Estimates for ideal, clean interfaces

With ML-predicted r2SCAN+rVV10, we obtain for the Ag(111)–rock salt-structured ScN(001) interface (remark: this method failed its lab check) a W_sep of 1 J m-2.

With ML-predicted r2SCAN+rVV10, we obtain for the P2₁/m ZrSe₃(001)/Fm3̄m CaF₂(110) interface a W_sep of 0.32 J m-2.

Calculations on the P6̄m2 WN(101̄0)/P4₂/mnm MgF₂(110) interface with ML-predicted r2SCAN+rVV10 (remark: this method failed a lab check: work of separation) yield a W_sep of 0.54 J m-2.

Calculations on the P4/mmm MnGa(001)/I4/mcm Ta₂Ni(211) interface with ML-predicted r2SCAN+rVV10 yield a W_sep of 4.58 J m-2.

Calculations on the P6₃/mmc Ru(0001)/Pmn2₁ Te₂SO₇(110) interface with ML-predicted r2SCAN+rVV10 (remark: this method failed a lab check: work of separation) yield a W_sep of 1.35 J m-2.

With ML-predicted r2SCAN+rVV10, we obtain for the Pm3̄m Ca₃PN(100)/Fm3̄m RbBr(100) interface a W_sep of 0.36 J m-2.

With ML-predicted r2SCAN+rVV10, we obtain for the Imm2 Cu₂SnTe₃(101)/Pm3̄m TbMg(100) interface a W_sep of 2.25 J m-2.

Calculations on the Pm3̄m ScPt₃(100)/I4̄2d AgInTe₂(001) interface with ML-predicted r2SCAN+rVV10 (remark: this method failed a lab check: work of separation) yield a W_sep of 2.33 J m-2.

With ML-predicted r2SCAN+rVV10, we obtain for the Pm3̄m ZrRu(100)/I4̄3d Cu₁₅Si₄(110) interface a W_sep of 3.94 J m-2.

With ML-predicted r2SCAN+rVV10, we obtain for the I4̄ Ni₃P(110)/Fm3̄m K₂O(110) interface (remark: this method failed a lab check: work of separation) a W_sep of 1.03 J m-2.

Calculations on the Pm3̄m Cu₃Au(110)/P4/mmm FePt(101) interface with ML-predicted r2SCAN+rVV10 yield a W_sep of 2.89 J m-2.

With ML-predicted r2SCAN+rVV10, we obtain for the Fd3̄m Si(110)/P4/nmm SrTiN₂(001) interface a W_sep of 0.82 J m-2.

With ML-predicted r2SCAN+rVV10, we obtain for the P6₃/mmc Nb₂GaC(0001)/Fddd BaAu₂P₄(001) interface (remark: this method failed a lab check: work of separation) a W_sep of 3.81 J m-2.

Calculations on the P2₁/m TaSe₃(001)/Pnna GeAsSe(001) interface with ML-predicted r2SCAN+rVV10 (remark: this method failed a lab check: work of separation) yield a W_sep of 0.25 J m-2.

With ML-predicted r2SCAN+rVV10, we obtain for the P6₃/mmc Ti₂AlC(0001)/P2₁/c Pd₇Se₂(001) interface a W_sep of 4.46 J m-2.

With ML-predicted r2SCAN+rVV10, we obtain for the Fm3̄m Pt(111)/Pm3̄n V₃Sb(100) interface a W_sep of 4.79 J m-2.

Calculations on the Pnma ScAlO₃(001)/Pnma GdAlO₃(100) interface with ML-predicted r2SCAN+rVV10 yield a W_sep of 3.68 J m-2.

Calculations on Fm-3m PaAs(100) on Fm-3m Pt(110) with ML-predicted r2SCAN+rVV10 yield a W_sep of 4.63 J m-2.

Calculations on the Cmcm ZrSi₂(010)/I4/mmm TiAl₃(112) interface with ML-predicted r2SCAN+rVV10 yield a W_sep of 3.54 J m-2.

With ML-predicted r2SCAN+rVV10, we obtain for the P6₃/mmc Hf₂S(101̄2)/P6₃/mmc La(0001) interface a W_sep of 2.49 J m-2.

Calculations on the Pm3̄m VRh₃(110)/F4̄3m ZrCoBi(110) interface with ML-predicted r2SCAN+rVV10 (remark: this method failed a lab check: work of separation) yield a W_sep of 3.32 J m-2.

Calculations on the R3̄m Th₃N₄(0001)/R3m ZrCl₂(0001) interface with ML-predicted r2SCAN+rVV10 yield a W_sep of 0.28 J m-2.

With ML-predicted r2SCAN+rVV10, we obtain for the P6₃/mmc Nb₂GaC(0001)/Pmmn Cu₃Al(021) interface a W_sep of 3.98 J m-2.

With ML-predicted r2SCAN+rVV10, we obtain for the Pnma Ni₂Si(001)/P3̄m1 PtSe₂(0001) interface a W_sep of 1.28 J m-2.